## glassy gallium silicon boron oxynitride (Si/(Ga+Si+B) = 0.2, B/(Ga+Si+B) = 0.11, N/(N+O) = 0.27)
ML-r²SCAN+rVV10 results
remark: a learned potential made the glass
mass density: 4.33 g/cm^3

## glassy Si0.77B0.19Ti0.04O1.9
ML-r²SCAN+rVV10 results
remark: a learned potential made the glass
mass density: 2.17 g/cm^3

## glassy Ag0.37Se0.37Te0.26
ML-r²SCAN+rVV10 results
remark: a learned potential made the glass
mass density: 6.76 g/cm^3

## amorphous Fe55Co20Ta16B9
ML-DFT-r2SCAN results
remark: a learned potential made the glass
mass density: 9.98 g/cm^3

## amorphous Ni70Mo15Ca10B5
ML-DFT-r2SCAN results
remark: a learned potential made the glass
mass density: 7.72 g/cm^3

## amorphous Ga15Ge6Se75Te4
ML-r²SCAN+rVV10 results
remark: a learned potential made the glass
mass density: 4.47 g/cm^3

## amorphous Co62P20Ti18
ML-DFT-r2SCAN results
remark: a learned potential made the glass
mass density: 7.30 g/cm^3

## amorphous As26Te29S22Se23
ML-r²SCAN+rVV10 results
remark: a learned potential made the glass
mass density: 4.47 g/cm^3